Estimates, from a fitted model

Columns: ML-estimated band gap [eV]; ML-estimated modulus of rigidity [GPa]; ML-estimated mean atomic volume [Å³]; ML-estimated Debye temperature [K]; ML-estimated linear thermal expansion coefficient [10⁻⁶/K]
Ru(TeO4)2: 1.65 80 11.9 480 6.3
Li2Si0.05Sn0.95TeO6: 4.13 69 10.7 520 14.0
Li0.02Mg0.98O: 7.76 126 9.3 940 11.8
Fe2SiSe3.88S0.12: 0.83 20.2 21 230 13.1
PH9CdC3I2: 3.23 5.6 15.2 170 26.9
K4Sn(CoI4)3: 1.97 6.4 38 120 29.0
Nd3Mo(IO2)3: 2.33 27.1 21 240 14.6
ScCu(PO3)2 (P-31c): 3.18 36.8 12.2 450 6.8
CsNa2B6ClO10: 6.45 30.2 12.9 450 20.0
W0.6Mo0.4Se0.56S1.44 (P63/mmc): 1.85 40.7 18.5 270 7.7
ZnAlPTe (R3m): 2.17 34.8 24 310 6.4
GaSb0.99Bi0.01: 0.63 33.3 29 270 6.4
Cr2(InN2)3: 1.03 86 11.9 460 7.7
Na3SeF (Pm-3m): 3.75 24.6 18.5 360 29.5
Sn0.81Ca0.19S: 1.19 23.4 24 250 16.3
Sr4As2(Se2O7)3: 4.41 23.7 15.1 310 18.7